compound	symmetry	system	functional	remark	result
CaMgCu	No. 189	-	ML-r2SCAN	-	shear modulus 18.5 GPa
BiInS2	P3m1	Mg on S's site	ML-DD-RSH-CAM	further charges may be stable	transition level above valence band (0/-1) 0.81 eV
Ba₂SbInSe₅	No. 36	-	ML-HSE06	-	estimated band gap 1.53 eV
Ta₅V₁₀C₉	No. 63	-	ML-HSE06	-	estimated band gap 0.00 eV
amorphous Ga₆Ge₂₈Sb₉Se₅₇	-	-	ML-HSE06	a learned potential made the glass	estimated gap without tail states 2.02 eV
V2Ni9Si	P21/c	-	ML-r2SCAN	-	mean linear thermal expansion at 300 K 10.0 ppm/K
ordered Ge₀.₂₅Si₀.₇₅C	No. 115	-	ML-r2SCAN	-	hole mass 0.69 m_e
Sc₆V₅Ga₃BC₂	No. 160	-	ML-r2SCAN	-	estimated band gap 0.00 eV